Predictions of a model fitted to DFT for known or invented materials (not simulated directly):

- La₆Ca₂BaO₁₂ (P6̄): ML-hybrid DFT (HSE06) predicted electronic band gap 4.29 eV
- a-S₆₁Se₃₉: ML-r2SCAN+D3 (remark: a learned potential made the glass) predicted energy gap excluding band tails 2.12 eV
- Al₃N₅ (I4̄3m): ML-DFT (r2SCAN) predicted electronic band gap 1.57 eV
- Li2Mo2Pd5W6 (C2/c): ML-DFT (r2SCAN) predicted electronic band gap 0.00 eV